Surrogate-model predictions

crystal; space group; system; functional; migration barrier [eV]
Y2O3; Ia-3; Sr migration by the interstitial mechanism, bixbyite, charge +2; ML-r2SCAN; 1.79
cobalt disilicide; Fm-3m; migration of the Pd_Si–Vac_Si pair, fluorite-type; ML-predicted r2SCAN; 1.78
silicon carbide; P63mc; vacancy-mediated vanadium diffusion on the C sublattice, 4H, +1 charge state; estimated r2SCAN; 5.22
ZrO2; P21/c; Cr migration by the interstitial mechanism, monoclinic, charge +2; ML-HSE06; 2.63